In place of calculations or measurements, all entries below give a machine-learned model's estimate of what the named method would yield. Some random noise has been added.

Within ML-estimated DFT (r2SCAN), the segregation energy per dopant atom for vanadium at an interstitial site at the TiCr2/Si (111) interface (remark: an idealized interface) comes to -2.1 eV.
Turning to Mo3Si on Ge (100) with the Si-on-Ge substitution at the interface (remark: an idealized interface), the ML-estimated DFT (r2SCAN) bulk-to-interface segregation energy amounts to about -0.8 eV.
If ML-estimated DFT (r2SCAN) is used for an interstitial Pd atom at the interface of amorphous Ta0.6Si0.4O2.3 on Si (100) (remark: an idealized interface; a learned potential made the glass), the resulting interface segregation energy (lowest-energy interface site minus semiconductor bulk site) is -0.42 eV.
When Sb on a host lattice site at the Au3Cu (relaxed from COD 1510492)/Si (100) interface (remark: an idealized interface) is treated with ML-estimated DFT (r2SCAN), the dopant segregation energy (positive if the dopant prefers the semiconductor interior to every interface site) is -1.1 eV.
Note that the ML-estimated DFT (r2SCAN) segregation energy (dopant energy at the best interface site minus that inside the semiconductor) for Ge on the Si sublattice at the boundary between Si (110) and a film of HfW2 (relaxed from COD 1538989) (remark: an idealized interface) is about -0.3 eV.
If ML-estimated DFT (r2SCAN) is used for one Be atom in place of a host Si atom at an interface site in the LaCu2/Si (100) stack (remark: an idealized interface), the resulting segregation energy (minimum dopant energy over interface sites minus its energy within the semiconductor) is -1.81 eV.
For a system consisting of one Zr atom in an interstitial position where Er meets Si (100) (remark: an idealized interface), the ML-estimated DFT (r2SCAN) energy of segregation (dopant at the optimal interface site minus dopant in the semiconductor) is -1.68 eV.
For As substituting for Si sitting between the TiAl3 film and the Si (100) surface (remark: an idealized interface), the best-site segregation energy (interface minus semiconductor interior) expected from ML-estimated DFT (r2SCAN) is about -0.5 eV.
